Estimates, from a fitted model

Columns: ML-estimated band gap [electronvolts]; ML-estimated highest phonon frequency [cm⁻¹]; ML-estimated Young's modulus [GPa]
Na2S0.9Se0.1: 2.4 225 43.0
ZnSe0.59S0.41: 2.9 308 82
YCu3Te2.25Se0.75: 0.43 212 65
Ba2Cd2Cu2S5 (C2/m): 2.1 315 65
LaSbS2I2 (P21/c): 2.1 314 32.2
Fe2GeTe4: 0.27 249 44.2
ZnCd2Hg2O5: 2.1 669 56
Ga2Os: 0.47 286 267